HfTaMoTl in I4/mmm | ML-r²SCAN | shear modulus μ 53 GPa
Cr14Cu (001) surface in P42/mnm | ML-r²SCAN | E_surf 2.09 J/m^2
ordered Cs0.5Li0.5I in Cmcm | ML-r2SCAN+rVV10 | bulk modulus B 13.8 GPa
NiPt3O6 in Pbam | ML-r2SCAN+U | shear modulus μ 78 GPa
Mg3TaON3 in R3m | ML-r²SCAN (remark: without LO-TO splitting) | highest phonon wavenumber at q = 0 (without LO–TO splitting) 757 cm-1
CaAlO(BO3) in Cccm | ML-r²SCAN | predicted bandgap energy 5.34 eV
Sn10Ta4O3 in I4/mmm | ML-r2SCAN+rVV10 | shear modulus μ 45.3 GPa
cubic CaO(100) deposited on orthorhombic Ca2Sn(101) | ML-r2SCAN+rVV10 with HSE06 band edges | valence band offset of CaO with respect to Ca2Sn -3.86 eV
Cr2Mo3O12 (11-1) surface in P2/c, from the bulk band edges | ML-r²SCAN | ionisation energy 7.56 eV
In2SiGeTe8MoP8 in P1 | ML-r2SCAN+rVV10 | shear modulus μ 14.3 GPa
monolayer ZrS3 on a Cd(10-10) electrode | ML-r2SCAN+rVV10 with HSE06 band edges (remark: this method failed a lab check) | electron barrier height 0.05 eV
monolayer ZrSe2 on a TaN(100) electrode | ML-r2SCAN+rVV10 with HSE06 band edges (remark: this method failed a lab check) | electron barrier height 0.24 eV